At the ML-r2SCAN+rVV10 level, a neutral sulfur-site vacancy in YNiTiS5 in Pnnm (S-rich chemical potentials) shows a ΔEf of 0.53 eV.

According to ML-DFT-r2SCAN, a neutral Hf vacancy in Zr4Hf5 in I4/m (Hf-rich) has a ΔEf of 2.38 eV.

At the ML-DFT-r2SCAN level, a neutral carbon-site vacancy in Hf4SiSnC5 in P-62m (C-rich chemical potentials) shows a ΔEf of 1.05 eV.

At the ML-r2SCAN+rVV10 level, a neutral copper-site vacancy in BaCu2S2 in P-3m1 (Cu-rich chemical potentials) shows a ΔEf of -0.19 eV.

According to ML-r2SCAN+rVV10, a neutral tin-site vacancy in CaAg6Sn2 in P4/mmm (Sn-rich chemical potentials) has a ΔEf of 1.27 eV.

According to ML-DFT-r2SCAN, a neutral Ag vacancy in AgGaO2 in R-3m (Ag-rich) has a ΔEf of 1.34 eV.

According to ML-DFT-r2SCAN, a neutral zirconium-site vacancy in ZrMnSn2 in Immm (Zr-rich chemical potentials) has a ΔEf of 2.10 eV.

At the ML-DFT-r2SCAN level, a neutral oxygen-site vacancy in SrNbVO6 in P21/c (O-rich chemical potentials) shows a ΔEf of 3.95 eV.